Surrogate-model predictions

{"formula": "ZrO2", "sg": "P42/nmc", "case": "vanadium migration by the interstitial mechanism, tetragonal, charge +5", "xc": "ML-predicted HSE06", "migration barrier [eV]": 2.52}